These calculated values have been blurred a little, so none is exact

Crystal	System	Theory	Remark	Result
wurtzite GaN	one F atom in place of a host N atom immediately neighbouring C occupying one Ga site	approximate HSE06	the host may rearrange around C_Ga–F_N(-1); at or just beyond a band edge in HSE06	transition level below conduction band (0/-1) 0.04 eV
α-quartz SiO2	Cu_i interstitial	approximate HSE06	the host may rearrange around Cu_i(-1)	transition level below conduction band (+1/-1) 1.87 eV